Surrogate-model predictions

Crystal	Space group	Case	Method	Result
4H-SiC	P63mc	P on C's site next to interstitial Ni	estimated hybrid DFT (HSE06)	binding energy (positive if they attract) (P_C(+1) + Ni_i(-1) → P_C–Ni_i(0)) 0.7 eV
monoclinic HfO2	P21/c	Se on O's site next to Sr on Hf's site	ML-hybrid DFT (HSE06)	binding energy (positive if they attract) (Se_O(+2) + Sr_Hf(-2) → Se_O–Sr_Hf(0)) 1.71 eV
β-gallium sesquioxide	-	complex of a Ga self-interstitial and a Mg dopant on a Ga site	estimated hybrid DFT (HSE06)	binding energy (positive if they attract) (Fermi level at the conduction band's bottom) 0.77 eV
elemental silicon-I	-	complex of interstitial N and interstitial Co	ML-predicted hybrid DFT (HSE06)	binding energy (positive if they attract) (Fermi level at mid-gap) 1.27 eV
wurtzite gallium mononitride	-	complex of a P dopant on a Ga site and a Li dopant on a Ga site	ML-predicted hybrid DFT (HSE06)	binding energy (positive if they attract) (Li_Ga(-1) + P_Ga(+2) → Li_Ga–P_Ga(+1)) 1.47 eV